Surrogate-model predictions

formula	system	theory	binding energy of the pair in charge state +2 [eV]
monoclinic HfO2	extra, interstitial Cu atom next to an extra, interstitial Li atom	surrogate HSE06	0.01